CuScSe<sub>3</sub>Sr (space group P2<sub>1</sub>/m, #11) | ML-r2SCAN meta-GGA | optical dielectric constant calculated with r2SCAN 7.30
NbNi<sub>3</sub>O<sub>8</sub> (space group C2/m, #12) | ML-HSE06 hybrid DFT | optical permittivity ε<sub>opt</sub> 6.54
Pt<sub>2</sub>S<sub>3</sub>Se (space group C2/m, #12) | ML-HSE06 hybrid DFT | optical permittivity ε<sub>opt</sub> 11.2
CsTl4InCu4Ge5O20 (space group P-4) | ML-HSE06 hybrid DFT | optical permittivity ε<sub>opt</sub> 4.17
Mn<sub>3</sub>Na<sub>4</sub>O<sub>8</sub> (space group Pmm2, #25) | ML-r2SCAN+U and PBEsol+U | optical permittivity ε<sub>opt</sub> 5.27
Ta2MnIn2Bi2S12 (space group P2) | ML-r2SCAN meta-GGA | optical dielectric constant calculated with r2SCAN 8.9
DyRbSe<sub>2</sub> (space group R3c, #161) | ML-r2SCAN and r2SCAN+rVV10 | optical permittivity ε<sub>opt</sub> 5.07
Ag<sub>4</sub>CdHgO<sub>8</sub> (space group C2, #5) | ML-r2SCAN meta-GGA | optical permittivity ε<sub>opt</sub> 9.2
Bi<sub>2</sub>CuK<sub>2</sub>Li<sub>2</sub>Tl (space group P312, #149) | ML-r2SCAN meta-GGA | optical dielectric constant calculated with r2SCAN 13.6
GePb<sub>2</sub>S<sub>10</sub>Tm<sub>4</sub> (space group R-3, #148) | ML-HSE06 hybrid DFT | optical permittivity ε<sub>opt</sub> 6.94
BaDy2MnO5 (space group Pnma) | ML-HSE06 hybrid DFT | optical permittivity ε<sub>opt</sub> 4.16
BaSi2TeAu2O9 (space group P63/mmc) | ML-HSE06 hybrid DFT | optical permittivity ε<sub>opt</sub> 3.47
MgTiVPO8 (space group C2/m) | ML-HSE06 hybrid DFT | optical permittivity ε<sub>opt</sub> 3.80
F<sub>6</sub>GeRb<sub>2</sub> (space group Fm-3m, #225) | ML-r2SCAN meta-GGA | optical permittivity ε<sub>opt</sub> 1.93
BeMg<sub>16</sub>S<sub>16</sub>SeTe<sub>7</sub>Zn<sub>7</sub> (space group Cmc2<sub>1</sub>, #36) | ML-r2SCAN meta-GGA | optical dielectric constant calculated with r2SCAN 4.76
Mn$_2$(HPO$_3$)F$_2$ (space group Pnma, #62) | ML-r2SCAN+U and HSE06 | optical permittivity ε<sub>opt</sub> 2.59
Al<sub>2</sub>BaLa<sub>2</sub>O<sub>9</sub>Ti (space group P3m1, #156) | ML-r2SCAN meta-GGA | optical dielectric constant calculated with r2SCAN 4.73
BeSn<sub>2</sub>H<sub>4</sub>C<sub>2</sub>O<sub>4</sub> (space group C2/c, #15) | ML-HSE06 hybrid DFT | optical permittivity ε<sub>opt</sub> 3.46
C<sub>8</sub>H<sub>16</sub>CuN<sub>4</sub>O<sub>2</sub> (space group P-1, #2) | ML-HSE06 hybrid DFT | optical permittivity ε<sub>opt</sub> 2.65
Cd<sub>2</sub>La<sub>4</sub>MgO<sub>12</sub> (space group P-1, #2) | ML-r2SCAN+U and HSE06 | optical permittivity ε<sub>opt</sub> 3.93
Sr4BiPO (space group I4mm) | ML-r2SCAN and r2SCAN+rVV10 | optical permittivity ε<sub>opt</sub> 7.14
Li<sub>12</sub>Na<sub>3</sub>O<sub>16</sub>RbSi<sub>4</sub> (space group I4/m, #87) | ML-r2SCAN meta-GGA | optical permittivity ε<sub>opt</sub> 2.56
RbLa(SO4)Cl2 (space group P212121) | ML-HSE06 hybrid DFT | optical permittivity ε<sub>opt</sub> 2.62
AuBaS<sub>2</sub> (space group C2/m, #12) | ML-r2SCANh | optical permittivity ε<sub>opt</sub> 6.57